Within ML-r²SCAN+rVV10, Si₀.₇La₀.₂₁Zr₀.₀₉O₀.₆₂N₀.₈₅ glass (remark: a learned potential made the glass) is found to have a mass density of 4.08 g/cm^3.
Within ML-r2SCAN, glassy Fe₇₈Zr₁₂Co₂P₈ (at.%) (remark: a learned potential made the glass) is found to have a mass density of 7.32 g/cm^3.